Estimates from a network trained on simulations (not first-principles results):

Within ML-r2SCAN, Al2SiSe (#9) is found to have a hole mass of 0.63 m_e.

Within ML-r2SCAN, SnKRbF6 (#60) is found to have a hole mass of 27.9 m_e.